# Learned estimates of DFT results for possibly hypothetical materials

hexagonal Bi<sub>5</sub>ZnSn<sub>3</sub> (#193)
functional: ML-r2SCAN, quasi-harmonic to first order
r2SCAN-calculated average linear thermal expansivity at T = 300 K: 18.3 10⁻⁶/K

monoclinic Ca<sub>5</sub>SeS<sub>4</sub> (#12), Cl-for-Se substitution
functional: ML-hybrid DFT (HSE06)
remark: further charges may be stable
transition level ε(+/0) measured from the VBM: 3.22 eV

tetragonal HfZr<sub>4</sub>Zn<sub>5</sub> (#123), (310) face
functional: ML-DFT (r2SCAN)
E<sub>surf</sub>: 2.00 J/m²

baryte (barium sulfate), P-for-O substitution
functional: ML-hybrid DFT (HSE06)
remark: further charges may be stable
transition level ε(0/−) measured from the VBM: 4.13 eV

triclinic Na<sub>19</sub>Sm<sub>13</sub>Bi<sub>8</sub>O<sub>40</sub> (#1)
functional: ML-r2SCAN+rVV10, quasi-harmonic to first order
r2SCAN-calculated average linear thermal expansivity at T = 300 K: 5.6 10⁻⁶/K

monoclinic InPu<sub>2</sub>O<sub>6</sub> (#11)
functional: ML-r2SCAN+U
Drude plasma energy ħΩ_p: 0.94 eV

monoclinic calcium thiocyanate (#15), N interstitial
functional: ML-hybrid DFT (HSE06)
remark: further charges may be stable
transition level ε(0/−) measured from the VBM: 2.16 eV

GaS(0001) [P6<sub>3</sub>/mmc]/ZnO(0001)A [P6<sub>3</sub>mc]
functional: ML-r2SCAN+rVV10 with HSE06 band edges
VBO (GaS − ZnO): 1.37 eV

trigonal BaCd<sub>2</sub>As<sub>2</sub> (#164), (10-11) face
functional: ML-DFT (r2SCAN)
valence band maximum below the vacuum level: 3.79 eV

Ba2ScSbO6 (Fm-3m), Tm on Sc's site, in the growth that favours it most
functional: ML-r2SCAN with HSE06 band edges
remark: further charges may be stable
formation energy (E<sub>F</sub> = E<sub>g</sub>/2): -0.03 eV

MgBeTeSe (P-1)
functional: ML-r2SCAN+rVV10
estimated bandgap energy: 2.87 eV

monoclinic Sr<sub>2</sub>YFe<sub>3</sub>S<sub>8</sub> (#11), (10-1) face
functional: ML-DFT (r2SCAN)
valence band maximum below the vacuum level: 5.09 eV

Cu<sub>2</sub>SiS<sub>3</sub>(010) [Cc] covered by AuSn<sub>4</sub>(010) [Ccce]
functional: ML-r2SCAN+rVV10 with HSE06 band edges
remark: this method failed a lab check
E<sub>c</sub> − E<sub>F</sub> at the interface: 1.60 eV

hexagonal Al<sub>2</sub>Fe<sub>2</sub>AgPt (#183)
functional: ML-DFT (r2SCAN)
Drude plasma energy ħΩ_p: 4.02 eV

amorphous Al38Hf35Mg27 oxide
functional: ML-r2SCAN+rVV10
remark: a learned potential made the glass
formation energy per atom: -3.37 eV/atom

CsLaMnTe3 (No. 63), V(Mn), defect formation energy minimized over growth conditions
functional: ML-r2SCAN+rVV10 with HSE06 band edges
remark: further charges may be stable
formation energy (E<sub>F</sub> = E<sub>g</sub>/2): 0.57 eV

orthorhombic Zn<sub>2</sub>CaAlO<sub>4</sub>F (#69)
functional: ML-hybrid DFT (HSE06)
estimated bandgap energy: 4.32 eV

TaTe4 (P4/mcc)
functional: ML-r2SCAN+rVV10
Drude plasma energy ħΩ_p: 2.59 eV

rhombohedral Co<sub>7</sub>Tl<sub>6</sub> (#166)
functional: ML-DFT (r2SCAN)
shear modulus G: 19.4 GPa

NdZn2 (Imma)
functional: ML-DFT (r2SCAN)
remark: 4f levels left out
estimated bandgap energy: 0.00 eV

Pb(111) on CeO<sub>2</sub>(111)
functional: ML-r2SCAN+rVV10 with HSE06 band edges
E<sub>c</sub> − E<sub>F</sub> at the interface: 0.84 eV

CuZn(110) on AlF<sub>3</sub>(10−10)
functional: ML-r2SCAN+rVV10 with HSE06 band edges
E<sub>c</sub> − E<sub>F</sub> at the interface: 2.45 eV

Co3P (P4/nmm), (101) surface
functional: ML-DFT (PBEsol)
workfunction: 4.70 eV

β-(Al<sub>x</sub>Ga<sub>1−x</sub>)<sub>2</sub>O<sub>3</sub> (x = 0.375)/β-AlIn<sub>x</sub>Ga<sub>1−x</sub>O<sub>3</sub> (x = 0.5) interface, (−201) orientation, at the in-plane lattice constant of β-AlGaO<sub>3</sub>
functional: an ML model of a dielectric-dependent hybrid + SOC
remark: this method failed a lab check
VBO (β-Al<sub>0.75</sub>Ga<sub>1.25</sub>O<sub>3</sub> − β-AlIn<sub>0.5</sub>Ga<sub>0.5</sub>O<sub>3</sub>): -0.45 eV